These calculated values have been blurred a little, so none is exact

Within approximate hybrid DFT (HSE06), a fluorine atom occupying an oxygen lattice site next to a zirconium atom occupying an yttrium lattice site in cubic yttrium oxide (Ia$\bar{3}$, No. 206) is found to have a pair binding energy ((F$_{\mathrm{O}}$–Zr$_{\mathrm{Y}}$)′′ formed from F$_{\mathrm{O}}$′ + Zr$_{\mathrm{Y}}$′, positive = bound) of -0.23 eV.